Surrogate-model predictions

4H-silicon carbide, phosphorus–cobalt defect pair (P_C–Co_i); ML-estimated HSE06 hybrid DFT; binding energy (positive if they attract) (P_C(+1) + Co_i(+1) → P_C–Co_i(+2)): -0.43 eV
ferroelectric orthorhombic hafnia, vacancy–copper defect pair (Va_O–Cu_i); surrogate HSE06 hybrid DFT (remark: shallow levels aren't counted); transition level above valence band (-1/-2): 5.4 eV